Properties predicted by machine learning for materials that may not exist (not calculations)

- amorphous Ge65Ti35 oxide: ML-r²SCAN with HSE06's shift (remark: a learned potential made the glass; this method failed a lab check) predicted optical band gap Eg from the Tauc plot 4.68 eV
- Si0.85Al0.07Ba0.05B0.03O0.93N0.646 glass: ML-r²SCAN with HSE06's shift (remark: a learned potential made the glass; this method failed a lab check) predicted optical band gap Eg from the Tauc plot 5.23 eV
- Si0.89Mg0.11O0.925N0.643 glass: ML-r²SCAN with HSE06's shift (remark: a learned potential made the glass; this method failed a lab check) predicted optical band gap Eg from the Tauc plot 5.29 eV
- Sb30Ge30Se40 glass: ML-r²SCAN with HSE06's shift (remark: a learned potential made the glass; this method failed a lab check) predicted optical band gap Eg from the Tauc plot 0.57 eV